Estimates, from a fitted model

Near room temperature, the ML-estimated band gap E_g of CuSbPbS₁.₆₄Se₁.₃₆ is 1.0 eV. Near room temperature, the ML-estimated band gap E_g of Ga0.95Pt0.05P is 2.0 eV. Near room temperature, the ML-estimated band gap E_g of CePSe₂O is 1.5 eV.